Estimates, from a fitted model

For each compound: ML-estimated band gap [eV]; ML-estimated volume per atom [Å³]; ML-estimated energy of formation [eV per atom]; ML-estimated Debye temperature Θ_D [K]
Al2Mg2O0.78S1.22Se3: 3.70 21 -1.6 298
Sr0.95Eu0.05F2: 7.09 16.5 -4.2 367
Na2SnF6: 7.10 14.2 -2.9 306
K1.97Tl0.03ZnSi2Se6: 2.77 27 -1.0 188
Ba4.8Sr0.2Cr5O14: 1.08 13.4 -2.7 435
CaBe1.7Zn0.3P2O8 (space group P21/c): 7.50 11.2 -3.0 603
Rb2Sb8Se13: 1.18 29 -0.42 162
Sr2CaN2: 1.82 21 -0.79 321
Ga3Te0.3Se2.7 (space group C2/m): 1.94 25 -0.80 209
CdIn0.3Ga1.7Se4: 2.32 26 -0.74 219
Al0.56In0.44CuS2: 2.35 19.7 -0.8 320
HfSi0.85Ge0.15O4: 7.25 10.7 -3.5 594
BaZnS2: 3.40 24 -1.7 280
Ce4Ba3InClO10: 2.82 18.1 -3.3 316
Al4GeTe4: 1.73 29 -0.48 231
Lu0.21Er0.79VO4: 3.68 13.1 -3.2 416
Sb0.2Bi0.8SeI (space group Pnma, #62): 1.35 32 -0.34 128
ErNi0.96Sb0.85Ge0.15: 0.18 20 -0.9 311
Ca0.8Ba0.2Te: 3.34 34 -1.9 222
ZnNiMo3O8: 1.53 10.7 -1.9 461
NaAl(WO4)2: 4.22 12.0 -2.5 394
Ca6Ge2WBr4O11: 4.12 17.1 -2.7 313
In2SiSe: 1.09 28 -0.30 237
Ni0.194Pt0.776S2: 0.68 17.9 -0.38 277
FeSiN2: 2.00 10.4 -0.78 692
Na2Ag4S3: 1.38 20 -0.52 205
Tm2ZnO4: 4.68 13.6 -3.3 391
As0.3OsSb1.7: 0.34 20 -0.11 335
SmBiP2O8: 4.34 13.1 -2.7 390
Tl1.5Na0.5S: 1.44 27 -0.55 129
Al2Cl2CuO7Si2: 3.46 14.4 -2.7 449
K12Cd5Mo3H2O18: 2.52 17.4 -1.7 262